Estimated by a model fitted to DFT

Q: What does estimated HSE06 give for the Co_C–Li_i center in diamond (C) (remark: shallow levels aren't counted)?
A: The (+1/0) defect level above the top of the valence band is 1.81 eV.

Q: What does surrogate HSE06 give for the Al_Zn–Nb_Zn center in monoclinic InGaZnO4 (P2/m, no. 10) (alloy with ordered site occupancy) (remark: shallow levels aren't counted)?
A: The (+3/+2) defect level above the top of the valence band is 2.31 eV.

Q: What does ML-estimated HSE06 give for the Ge_Y–S_O center in cubic Y2O3 (Ia-3, no. 206) (remark: shallow levels aren't counted)?
A: The (+1/−1) defect level above the top of the valence band is 3.8 eV.

Task: estimate the surrogate HSE06 result for the C_Ga–Sn_Ga center in CuAu-I ordered In0.5Ga0.5As (P-4m2, no. 115) (alloy with ordered site occupancy) (remark: shallow levels aren't counted).
Answer: (+2/+1) defect level above the top of the valence band 0.59 eV

Task: estimate the ML-HSE06 result for the Te_N–Ni_i center in GaN (remark: shallow levels aren't counted).
Answer: (+3/+2) defect level above the top of the valence band 0.32 eV

Q: What does estimated HSE06 give for In on C's site next to interstitial H in 4H-SiC (P63mc) (remark: shallow levels aren't counted)?
A: The (0/−2) defect level above the top of the valence band is 2.74 eV.

Q: What does ML-HSE06 give for the As_O–Cr_i center in m-HfO2 (remark: shallow levels aren't counted)?
A: The (−2/−3) defect level above the top of the valence band is 5.66 eV.

Task: estimate the ML-HSE06 result for the N_O–K_i center in sapphire (Al2O3) (remark: shallow levels aren't counted).
Answer: (+4/+3) defect level above the top of the valence band 0.61 eV

Task: estimate the surrogate HSE06 result for Ni on Zn's site next to interstitial Cu in wurtzite ZnO (P63mc) (remark: shallow levels aren't counted).
Answer: (+2/+1) defect level above the top of the valence band 0.93 eV

Q: What does estimated HSE06 give for the Ca_Si–N_i center in α-quartz SiO2 (remark: shallow levels aren't counted)?
A: The (−1/−2) defect level above the top of the valence band is 5.49 eV.

Q: What does ML-HSE06 give for the Cd_Si–W_Si center in hafnon (HfSiO4) (remark: shallow levels aren't counted)?
A: The (+2/+1) defect level above the top of the valence band is 0.71 eV.

Task: estimate the estimated HSE06 result for the Mn_B–Ni_B center in cubic BN (F-43m, no. 216) (remark: shallow levels aren't counted).
Answer: (0/−1) defect level above the top of the valence band 2.44 eV